Output of a DFT surrogate for real and hypothetical materials

At the ML-r²SCAN level, RbLiYTaO5 in P4/nmm shows a mh of 1.88 m₀.

At the ML-r2SCAN+U level, PbV12O30 in P1, no. 1 shows a mh of 9.7 m₀.

According to ML-r²SCAN, Sr3B2S6 in C2/c has a mh of 1.31 m₀.

According to ML-r²SCAN, SrEr2S4 in Pnma, no. 62 has a mh of 0.89 m₀.